1. CaSc₂SnO₆ [R3̄]: ML-DFT (r2SCAN) formation energy -3.12 eV atom⁻¹